Approximate values: calculated results with some random noise added.

According to approximate r2SCAN+rVV10, the unrelaxed work of separation W_sep for MoTe2 monolayer/Ru(11-20) equals about 1.6 J/m2.
In approximate r2SCAN, the grain boundary segregation free energy associated with Ir solute in hcp Co at 750 K is about -0.06 eV.
With exchange and correlation described by approximate r2SCAN, the VBO (Ge relative to Si0.25Ge0.75) for the interface of Ge on Si0.25Ge0.75(001) (remark: the alloy is an ordered stand-in) is about 0.2 eV.
Approximate HSE06 Ec − ε(0/−) for a complex of a S dopant on an O site and a S dopant on an O site (S_{O}–S_{O}) in baddeleyite-type hafnium oxide (remark: a level of S_O–S_O may be missing): 0.27 eV.
Based on approximate r2SCAN, the energy of the lowest-lying structure found with net charge -4 and pair distance 4.54 Å, referenced to the closest pair for a complex of a Mg dopant on a Hf site and a Mg dopant on a Hf site (Mg_{Hf}–Mg_{Hf}) in monoclinic hafnium oxide (remark: Mg_Hf–Mg_Hf(-4) may not be converged) is estimated at about 0.1 eV.
Approximate HSE06 puts the ε(0/−) − Ev for a complex of a La dopant on a Hf site and an O monovacancy (La_{Hf}–V_{O}) in ordered Hf0.5Zr0.5O2 (Pc, monoclinic, atomically ordered alloy) at about 4.4 eV.
In the approximate r2SCAN description of interstitial Li at the Si/Si0.75Ge0.25(001) interface (at a coverage of 1.66 × 10¹⁴ atoms cm⁻²) (remark: the alloy is an ordered stand-in), the interfacial segregation energy (Si bulk reference) is -0.1 eV.
When CdS0.6875Se0.3125/ZnSe on Hg0.6875Zn0.3125S(001) is treated with approximate HSE06 with spin–orbit coupling, the VBO (first layer relative to the second layer) is about -0.3 eV.
The approximate r2SCAN result for the segregation energy from bulk GaSb of the InAs/GaSb(001) heterostructure with an interfacial Sb atom replaced by N (at a coverage of 1.33 × 10¹⁴ atoms cm⁻²) is -0.29 eV.
The approximate r2SCAN+rVV10 with HSE06 band edges data give the Ec − EF at the interface for Ir(111) bonded to Ta3N5(011) as about 0.46 eV.
